GaMn$_3$C in Pm$\bar{3}$m, Mn/Ga site exchange, charge: 0; ML-r²SCAN; E$_f$ (close antisite pair) 2.16 eV
magnesium scandium sulfide thiospinel, (100) face, from the bulk band edges; ML-HSE; ionization energy 6.74 eV
Co$_3$Mn$_9$Zr$_2$Si$_2$As$_5$P$_9$ in P2$_1$/m; ML-r²SCAN; shear modulus μ 85 GPa
GaZnON in Pca2$_1$, F at the O position (F$_{O}$); ML-HSE (remark: further charges may be stable); charge-state transition level (+1/0) referenced to the VBM 2.68 eV
amorphous Si$_{0.84}$N$_{0.11}$O$_{0.05}$ (2.374 g/cc); ML-r²SCAN (remark: a learned potential made the glass); dielectric constant κ (static) 15.9
amorphous Hf$_{0.67}$Si$_{0.2}$Ga$_{0.13}$O$_{1.935}$; ML-r²SCAN (remark: a learned potential made the glass); dielectric constant κ (static) 14.1
Mg$_2$VO$_7$P in Cm; ML-r²SCAN; ε$_s$ 9.7
C$_{13}$H$_9$NOS in P2$_1$; ML-r²SCAN (remark: without LO-TO splitting); highest Γ-point phonon frequency 3165 1/cm
SnCo$_2$O$_4$ in I4/m; ML-r²SCAN+U; electron effective mass m* 0.37 m0
MgAg$_2$GeSe$_4$ in Pnna; ML-r²SCAN; ε$_∞$ (r2SCAN) 6.86
LaPt2 on H-terminated diamond(110); ML-r²SCAN with HSE06 band edges (remark: this method failed a lab check); n-SBH 4.14 eV
InAlSb (31.25% In)–In$_{0.4375}$Al$_{0.3125}$Ga$_{0.25}$As$_{0.0625}$Sb$_{0.9375}$ heterointerface, (001) orientation, at the in-plane lattice constant of In$_{0.625}$Al$_{0.375}$Sb; ML-HSE06 + spin-orbit coupling (remark: this method failed a lab check); band offset VBM(In$_{0.3125}$Al$_{0.6875}$Sb) − VBM(In$_{0.4375}$Al$_{0.3125}$Ga$_{0.25}$As$_{0.0625}$Sb$_{0.9375}$) -0.15 eV